At the ML-DFT (r2SCAN) level, As1 Ge3 Te4 Y8 (R3̄m, #166) shows a lowest plasmon excitation energy of 1 eV.
At the ML-DFT (r2SCAN) level, Ba2Pt2In (C2/c) shows a lowest plasmon excitation energy of 10 eV.
According to ML-DFT (r2SCAN), Sc3Zr (Imm2) has a lowest plasmon excitation energy of 9 eV.
At the ML-DFT (r2SCAN) level, Al4 Au1 Sr2 Zn3 (P422, #89) shows a lowest plasmon excitation energy of 12 eV.
At the ML-DFT (r2SCAN) level, YNiAgGe (P4/nmm) shows a lowest plasmon excitation energy of 13 eV.
According to ML-DFT (r2SCAN), Ag4 As12 Au2 Cu1 Rh4 (Im3̄, #204) has a lowest plasmon excitation energy of 17 eV.
According to ML-DFT (r2SCAN), Zr2Ru5Ge2Sb (P-3m1) has a lowest plasmon excitation energy of 20 eV.
According to ML-DFT (r2SCAN), Ba1 Ni12 Pt4 (Im3̄, #204) has a lowest plasmon excitation energy of 13 eV.